Surrogate-model predictions for known or invented materials:

Calculations on an InGaAs (In content 50%)/InGaP (In content 37.5%) heterostructure (substrate: InP(001)) with ML-HSE06+SOC (remark: this method failed a lab check) yield a valence band discontinuity ΔE_v (positive if higher in In₀.₅Ga₀.₅As) of 0.19 eV.